Output of a DFT surrogate for real and hypothetical materials (not calculations):

Formula, Functional, Remark, Result
orthorhombic ZnSb(001) on monoclinic Y2SiO5(11-1), ML-r2SCAN+rVV10 with HSE06 band edges, -, valence-band offset (ZnSb minus Y2SiO5) 3.8 eV
cubic ScAuSn(110) on hexagonal ZnO(10-10), ML-r2SCAN+rVV10 with HSE06 band edges, -, valence-band offset (ScAuSn minus ZnO) 2.7 eV
"P42/nmc ZrO2(001) on R-3m CuRhO2(10-11), fit 2", ML-r2SCAN+rVV10 with HSE06 band edges, -, valence-band offset (ZrO2 minus CuRhO2) -2.4 eV
cubic BaO(100) on orthorhombic Sr2Nb2O7(010), ML-r2SCAN+rVV10 with HSE06 band edges, -, valence-band offset (BaO minus Sr2Nb2O7) 2.4 eV
α-SnWO4(010) on monoclinic Nb2O5(100), ML-r2SCAN+rVV10 with HSE06 band edges, -, valence-band offset (SnWO4 minus Nb2O5) 2.6 eV
"tetragonal Ga2AsP(100) [zincblende (110)] on trigonal CaMg2Bi2(01-11), fit 2", ML-r2SCAN+rVV10 with HSE06 band edges, -, valence-band offset (Ga2AsP minus CaMg2Bi2) -1.0 eV
cubic AlP(100) on monoclinic ZrSe3(001), ML-r2SCAN+rVV10 with HSE06 band edges, -, valence-band offset (AlP minus ZrSe3) 0.0 eV
I41/amd TbPO4(100) on I-42m Ag2BaGeS4(100), ML-r2SCAN+rVV10 with HSE06 band edges, 4f levels left out, valence-band offset (TbPO4 minus Ag2BaGeS4) -3.5 eV
I4/mmm Ca2ZnN2(001) on P21/c TaON(11-1), ML-r2SCAN+rVV10 with HSE06 band edges, -, valence-band offset (Ca2ZnN2 minus TaON) 2.7 eV
cubic Rb2PtCl6(111) on rhombohedral GeSb2Te4(0001), ML-r2SCAN+rVV10 with HSE06 band edges, -, valence-band offset (Rb2PtCl6 minus GeSb2Te4) -2.6 eV
rhombohedral NaYS2(0001) on cubic GaAs(111)B, ML-r2SCAN+rVV10 with HSE06 band edges, -, valence-band offset (NaYS2 minus GaAs) -2.1 eV
half-Heusler ThNiSn(110) on cubic BaSnO3(110), ML-r2SCAN+rVV10 with HSE06 band edges, -, valence-band offset (ThNiSn minus BaSnO3) 3.0 eV